{"formula": "tetragonal CdAs2(100) on top of tetragonal SrO2(001)", "xc": "ML-r²SCAN+rVV10 with HSE06 band edges", "VBO (CdAs2 relative to SrO2) [eV]": 1.8}
{"formula": "LiBa2AlS4(001) slab", "sg": "P21/m", "case": "from the bulk band edges", "xc": "ML-r²SCAN+rVV10", "valence band maximum below the vacuum level [eV]": 4.1}
{"formula": "interface of In0.5Al0.1875Ga0.3125As with AlGaSb (Al content 87.5%), (001) orientation, at the in-plane lattice constant of InAs", "xc": "ML-HSE06 + spin-orbit coupling", "remark": "this method failed a lab check", "CBO (Al0.875Ga0.125Sb relative to In0.5Al0.1875Ga0.3125As) [eV]": 1.1}
{"formula": "Tb4FeGa12", "sg": "Im-3m", "xc": "ML-r2SCAN", "plasma frequency [eV]": 3.6}